Surrogate-model predictions

ML-estimated DFT-HSE06 gives the (As$_{Si}$–Al$_{C}$) defect complex in 4H-SiC (remark: shallow levels aren't counted) a transition level ε(+/0) measured from the VBM of 0.91 eV.
ML-estimated DFT-HSE06 gives the (Te$_{O}$–Ga$_{Si}$) defect complex in low quartz (SiO$_{2}$) a binding energy (Ga$_{Si}^{-}$ + Te$_{O}^{+}$ ⇌ (Ga$_{Si}$-Te$_{O}$)$^{0}$, energy cost of separating the pair) of 2.31 eV.
estimated DFT-HSE06 predicts that P on Hf's site next to interstitial Li in monoclinic HfO2 in P21/c has a binding energy (neutral defects, energy cost of separating the pair) of 2.56 eV.
estimated DFT-r2SCAN gives interstitial germanium (Ge$_{i}$) diffusion in Ga$_{2}$O$_{3}$ in C2/m, #12 (β-phase, q = 0) a migration barrier of 0.41 eV.
ML-predicted DFT-HSE06 predicts that F on N's site next to Se on N's site in BN in F-43m has a binding energy (F$_{N}^{2-}$ + Se$_{N}^{+}$ ⇌ (F$_{N}$-Se$_{N}$)$^{-}$, energy cost of separating the pair) of 2.57 eV.
ML-predicted DFT-HSE06 gives I on N's site next to Ta on Ga's site in wurtzite GaN in P63mc a binding energy (I$_{N}^{0}$ + Ta$_{Ga}^{0}$ ⇌ (I$_{N}$-Ta$_{Ga}$)$^{0}$, energy cost of separating the pair) of 0.81 eV.
estimated DFT-HSE06 gives the (Cu$_{i}$–V$_{Mo}$) defect complex in molybdenite (MoS$_{2}$) in P6$_{3}$/mmc, #194 (remark: shallow levels aren't counted) an acceptor ionization energy (0/−) of 0.37 eV.
ML-predicted DFT-r2SCAN gives Ta migration by the interstitial mechanism in BAs in F-43m (zinc-blende, charge +2) a migration barrier of 2.82 eV.
surrogate DFT-HSE06 predicts that interstitial germanium (Ge$_{i}$) diffusion in Al$_{2}$O$_{3}$ in C2/m, #12 (θ-phase, q = +2) has a migration barrier of 0.87 eV.
ML-predicted DFT-HSE06 gives the (Na$_{i}$–W$_{Zr}$) defect complex in HfZrO$_{4}$ in Pc, #7 (chemically ordered alloy) a binding energy (W$_{Zr}^{3-}$ + Na$_{i}^{0}$ ⇌ (W$_{Zr}$-Na$_{i}$)$^{3-}$, energy cost of separating the pair) of 1.12 eV.
ML-predicted DFT-HSE06 gives Sb on Si's site next to interstitial Li in diamond cubic Si in Fd-3m a binding energy (Sb$_{Si}^{+}$ + Li$_{i}^{+}$ + 2 e⁻ ⇌ (Sb$_{Si}$-Li$_{i}$)$^{0}$, energy cost of separating the pair) of -0.1 eV.
ML-estimated DFT-HSE06 predicts that the (F$_{i}$–F$_{Sb}$) defect complex in zinc-blende GaSb in F$\bar{4}$3m, #216 has a binding energy (F$_{Sb}^{2+}$ + F$_{i}^{-}$ ⇌ (F$_{Sb}$-F$_{i}$)$^{+}$, energy cost of separating the pair) of 1.68 eV.